Estimated by a model fitted to DFT

Calculations on a Si–Li defect pair (Si$_{O}$–Li$_{Zn}$) in wurtzite zinc oxide with estimated HSE06 (remark: shallow levels aren't counted) yield a trap depth E$_{c}$ − E$_{t}$ (-1/0) of 0.49 eV.